crystal; functional; remark; n-type Schottky barrier [eV]
1L-arsenene in contact with Ni(111); ML-r2SCAN+rVV10 with HSE06 band edges; this method failed a lab check; 0.86
1L-α-In2Se3 (tetrahedral In down) in contact with Al(110); ML-r2SCAN+rVV10 with HSE06 band edges; this method failed a lab check; 0.15